Estimated by a model fitted to DFT

Q: What does ML-predicted r²SCAN+rVV10 give for the Ba3Nb2O8(01-12) (R-3m)/Ba2Bi2O5(100) (P2_1/c) interface?
A: The separation work is 0.92 J m⁻².

Task: estimate the ML-predicted r²SCAN+rVV10 result for the pentamolybdenum trisilicide (110) (I4/mcm)/PtCoO2(0001) (R-3m) interface.
Answer: separation work 6.34 J m⁻²

Q: What does ML-predicted r²SCAN+rVV10 give for the cobalt distannide (101) (I4/mcm)/tantalum triselenide (001) (P2_1/m) interface?
A: The separation work is 0.63 J m⁻².

Task: estimate the ML-predicted r²SCAN+rVV10 result for Cmcm TaB(111) on P-6m2 WC(10-10).
Answer: separation work 4.84 J m⁻²

Q: What does ML-predicted r²SCAN+rVV10 give for I4/mcm Pt3Ge(112) on Fd-3m ZnAl2O4(110) (remark: this method failed a lab check: work of separation)?
A: The separation work is 1.46 J m⁻².

Q: What does ML-predicted r²SCAN+rVV10 give for the LaMg(111) (Pm-3m)/potassium arsenide (0001) (P6_3/mmc) interface (remark: this method failed a lab check: work of separation)?
A: The separation work is 1.11 J m⁻².

Q: What does ML-predicted r²SCAN+rVV10 give for the terbium arsenide (100) (Fm-3m)/CoGa(110) (Pm-3m) interface?
A: The separation work is 1.73 J m⁻².

Q: What does ML-predicted r²SCAN+rVV10 give for the Nb3B2(110) (P4/mbm)/Ba5Sb4(201) (Cmce) interface (remark: this method failed a lab check: work of separation)?
A: The separation work is 1.92 J m⁻².

Task: estimate the ML-predicted r²SCAN+rVV10 result for the aluminum(100) (Fm-3m)/SrGeTeO6(11-22) (P312) interface (remark: this method failed a lab check: work of separation).
Answer: separation work 1.91 J m⁻²

Task: estimate the ML-predicted r²SCAN+rVV10 result for the silver(100) (Fm-3m)/GaO2H(100) (Pnma) interface (remark: this method failed a lab check: work of separation).
Answer: separation work 0.57 J m⁻²

Q: What does ML-predicted r²SCAN+rVV10 give for TiN(001) on Ti-ended Ti2SC(0001) (211 MAX structure) (remark: this method has passed no lab check, and failed one on pairs that react)?
A: The ideal work of separation (W_sep) is 2.83 J m⁻².

Task: estimate the ML-predicted r²SCAN+rVV10 result for the OsAl2(001) (I4/mmm)/Ba2PdF6(100) (Cmce) interface.
Answer: separation work 1.7 J m⁻²